ML-r2SCAN shifted to the HSE06 gap gives Pa₂Np₃Pu₃Na₈N₁₆ [P1̄] an ideal PCE at 0.5 μm absorber thickness (direct transitions only) of 25 %.
ML-r2SCAN+rVV10 shifted to the HSE06 gap gives RbNa₂SbCl₆ [R3] an ideal PCE at 0.5 μm absorber thickness (direct transitions only) of 0 %.
ML-r2SCAN+rVV10 shifted to the HSE06 gap predicts that Ra₅Ba₅Se₈SO [P1̄] has an ideal PCE at 0.5 μm absorber thickness (direct transitions only) of 2 %.
ML-r2SCAN+rVV10 shifted to the HSE06 gap gives C₁₆H₁₃BrFN₃O₂S [P1̄] an ideal PCE at 0.5 μm absorber thickness (direct transitions only) of 1 %.
ML-r2SCAN shifted to the HSE06 gap predicts that Bi₂KRbO₄ [C2] has an ideal PCE at 0.5 μm absorber thickness (direct transitions only) of 2 %.
ML-r2SCAN+rVV10 shifted to the HSE06 gap gives Te₆O₁₁Br₂ [Cmcm] an ideal PCE at 0.5 μm absorber thickness (direct transitions only) of 0 %.
ML-r2SCAN+U shifted to the HSE06 gap gives Bi₃Fe₄LaO₁₂ [Cmmm] an ideal PCE at 0.5 μm absorber thickness (direct transitions only) of 2 %.
ML-r2SCAN+rVV10 shifted to the HSE06 gap gives InAs₇SeS₇F₈ [Pba2] an ideal PCE at 0.5 μm absorber thickness (direct transitions only) of 8 %.
ML-r2SCAN+rVV10 shifted to the HSE06 gap predicts that Cr₃PaAs₂O₃F₂₇ [P1] has an ideal PCE at 0.5 μm absorber thickness (direct transitions only) of 1 %.
ML-r2SCAN shifted to the HSE06 gap gives Li4GeCBr2 [Immm] an ideal PCE at 0.5 μm absorber thickness (direct transitions only) of 15 %.
ML-r2SCAN shifted to the HSE06 gap predicts that Hg₂SrRb₈FrF₁₅ [P3̄m1] has an ideal PCE at 0.5 μm absorber thickness (direct transitions only) of 0 %.
ML-r2SCAN+rVV10 shifted to the HSE06 gap gives InBiCd₂Cl₆ [R3] an ideal PCE at 0.5 μm absorber thickness (direct transitions only) of 2 %.